We study Li3SmGeBr10, whose ML-estimated heat of formation is -1.6 eV/atom. Similarly, the ML-estimated formation enthalpy of CaY2CuO5 is -3.1 eV atom⁻¹.